About these data: all values are estimated by a machine-learned model of the named method and are neither calculated nor measured. Some random noise has been added.

We report the ML-hybrid DFT (HSE06) sequential binding energy (energy with which the preformed neutral cluster holds one further neutral interstitial) for interstitial Mo attached to a vacant site bordered by two Sn in substitutional positions in Si-I as 2.3 eV.
ML-hybrid DFT (HSE06) | the bismuth–manganese complex (Bi_Si–Mn_i) in zinc-blende Si0.5Ge0.5 (No. 216, alloy in an ordered configuration) | binding energy (positive if they attract) (between neutral defects) | -0.1 eV
At the ML-hybrid DFT (HSE06) level, the binding energy (positive if they attract) (between neutral defects) for calcium substituting for germanium neighboring chromium substituting for germanium in zinc-blende Si0.5Ge0.5 (#216, alloy with ordered site occupancy) is 1.0 eV.
For reference, the ML-hybrid DFT (HSE06) binding energy (positive if they attract) (between neutral defects) for tantalum at an interstitial site next to the silicon vacancy (Taᵢ–V_Si) in zinc-blende SiGe (compositionally ordered alloy) is about 2.6 eV.
Note on the V_Si-Pd_Si complex in zinc-blende SiGe (compositionally ordered alloy): pairing energy (> 0 is attractive) for neutral defects with ML-hybrid DFT (HSE06) is 2.64 eV.
Our ML-hybrid DFT (HSE06) estimate of the binding energy (positive if they attract) (between neutral defects) for the Co-H pair (Co_i–H_Ge) in Ge is 2.12 eV.
The binding energy (positive if they attract) (between neutral defects) that ML-hybrid DFT (HSE06) assigns to the B-Ni pair (BSi–NiSi) in zinc-blende SiGe (modeled as an ordered alloy) is -0.3 eV.
Our ML-hybrid DFT (HSE06) estimate of the E_bind for neutral pair from neutral constituents (positive means attraction) for a substitutional vanadium impurity at the Ge site complexed with a substitutional As impurity at the Si site in zincblende SiGe (atomically ordered alloy) is 1.3 eV.
Here the interstitial-to-cluster binding energy for silicon-I containing an extra Hf atom between lattice sites attached to a vacancy decorated with one Sb on adjacent substitutional sites (remark: all defects neutral) is given by ML-hybrid DFT (HSE06) as 3.37 eV.
The ML-hybrid DFT (HSE06) functional places the binding energy of the complex (isolated defects minus complex) for neutral pair from neutral constituents for the Au$_\text{i}$–Ti$_\text{Si}$ pair in elemental silicon-I at 3.6 eV.
Method: ML-hybrid DFT (HSE06); property: complex binding energy for neutral defects (energy released on pairing); structure: the complex formed by a cadmium substitutional on silicon and a tantalum substitutional on germanium in zinc-blende Si0.5Ge0.5 (ordered alloy structure); value: 1.0 eV.
The entry for the Mo_i–Ru_i pair in diamond-cubic Ge records the ML-hybrid DFT (HSE06) binding energy (positive if they attract) (between neutral defects) as 0.88 eV.
If you need the incremental interstitial binding energy for interstitial O attached to a complex of one vacancy and two Se on adjoining lattice sites in diamond cubic Si (remark: all defects neutral), ML-hybrid DFT (HSE06) gives 2.6 eV.
For the binding energy (positive if they attract) (between neutral defects) of Mg on Si's site next to interstitial S in zinc-blende SiGe (F-43m, an ordered alloy), ML-hybrid DFT (HSE06) yields 1.4 eV.
